Properties predicted by machine learning for real and hypothetical materials (not calculations)

MoSi-ended Mo5Si3 (110)–Ce (001) interface | ML-r2SCAN+rVV10 (remark: this method failed a lab check) | work of separation 3.4 J/m²
GaAl2As3 [#9], (110) face | an ML model of the study of adsorption in HSE06+D4 (starting from r2SCAN's structures) | adsorption energy of CO by HSE06+D4 -0.7 eV
AgIn2Te3 [#44] | ML-r2SCAN | plasma frequency 3.0 eV
AlSb (110)/TaNi3 interface | ML-r2SCAN with HSE06 band edges (remark: this method failed a lab check) | electron barrier 0.9 eV
Y3Mg2CrS8 [#166], (0001) face | ML-RPBE | adsorption energy of C by RPBE 4.3 eV
amorphous Si0.9Al0.1O1.95/GaSb heterojunction | ML-r2SCAN with hybrid band edges (remark: a learned potential made the glass; this method failed a lab check) | electron barrier 3.9 eV
Hf0.73Al0.27OxNy glass (N/(N+O) = 0.41) | ML-r2SCAN (remark: a learned potential made the glass) | static dielectric constant 20
C6H12PON3 [#160] | ML-r2SCAN+rVV10 | formation energy -0.2 eV/atom
ScMn6Sn6 [#191], (0001) face | ML-r2SCAN | surface energy 0.8 J/m2
K8MgZn3Ni4F24 [#160] | ML-r2SCAN+U | mean electron effective mass 5 m_e
GaAlN2 [#122], Mg-on-Al substitution, growth conditions most conducive to defect formation | ML-r2SCAN with HSE06 band edges (remark: further charges may be stable) | formation energy with Fermi level in mid gap 1.0 eV
CdNiGe2O6 [#15] | ML-r2SCAN+U, with HSE06's ε∞ | static dielectric constant 9
H impurity in HCP Co at T = 600 K | ML-r2SCAN | free energy of segregation to grain boundaries -0.2 eV
Ra6Sr5Sn5O16 [#11] | ML-r2SCAN | mean electron effective mass 0.9 m_e
AcRu2Al2B [#123] | ML-r2SCAN | phonon-limited resistivity at 300 K 26 μΩ cm
rhombohedral Ge4As2Te7 (0001) grown on orthorhombic Au2O3 (110), lattice match 2 | ML-r2SCAN+rVV10 (remark: this method failed a lab check) | work of separation 1.9 J/m²